# Learned estimates of DFT results for real and hypothetical materials (not calculations)

Calculations on Tl3VBi3SO12 [P21/m] with ML-DFT-r2SCAN yield a net spin moment of 0.00 Bohr magnetons per atom.